| Crystal | Symmetry | Theory | Result |
|---|---|---|---|
| Ca3Al2N4 | No. 42 | ML-r2SCAN shifted to the HSE06 gap | photon energy hν at the 1 per micron onset of direct absorption 3.7 eV |
| Ni3(SeO3)2F2 | Cmc21 | ML-r2SCAN+rVV10 shifted to the HSE06 gap | Δn (long-wavelength limit) 0.08 |
| Y2Mo6ZnB | No. 2 | ML-DFT (r2SCAN) | real part of the relative permittivity at 633 nm 1 |
| La5Pb4 | No. 62 | ML-DFT (r2SCAN) | daylight transmission at 10 nm thickness 27 % |
| CaRh2Au3 | No. 63 | ML-DFT (r2SCAN) | average imaginary part of the interband relative permittivity (800–2500 nm) 41 |
| CdSb6S8I4 | P-1 | ML-r2SCAN+SOC | valence-band spin-splitting constant 0.000 eV Å |
| Immm K2PtS2(013) on I4/mmm Ca4P2O(110) | - | ML-r2SCAN+rVV10 | dipole potential step across the interface 0.1 eV |
| Zr5Be2Mo2S8O10 | No. 62 | ML-DFT (r2SCAN) | ΘD from the first moment of the phonon DOS 658 K |
| Mg7TaWN8 | P-1 | ML-DFT (r2SCAN) | largest frequency gap in the phonon band structure 9 cm^-1 |
| Ni5PtTe12 | No. 12 | ML-r2SCAN+rVV10 | N(EF) including spin-orbit coupling 0.49 per eV per atom |
| La6Cu3Bi8Sb4 | No. 10 | ML-r2SCAN+rVV10 | imaginary part of the dielectric constant due to interband transitions at 0.75 eV 32 |
| Hf2Ni2Al7Ge | No. 38 | ML-DFT (r2SCAN) | net magnetic moment μ 0.00 μ_B/atom |